Calculated results with some random noise added

With approximate HSE06, we obtain for C on O's site next to Ta on Hf's site in HfO2 (Pca21) (remark: some electrons of C_O–Ta_Hf(-5) may be the host's own; C_O–Ta_Hf(-5) may not be converged; some electrons of C_O–Ta_Hf(-7) may be the host's own; C_O–Ta_Hf(-7) may not be converged) a transition level ε(-5/-7) measured from the VBM of 5.62 eV.
Calculations on the fluorine–yttrium complex (F$_\text{O}$–Y$_\text{Al}$) in corundum (Al$_{2}$O$_{3}$) with approximate HSE06 yield a pairing energy (isolated defects minus complex) for F$_\text{O}^{+1}$ + Y$_\text{Al}^{0}$ -> (F$_\text{O}$-Y$_\text{Al}$)$^{+1}$ of 0.05 eV.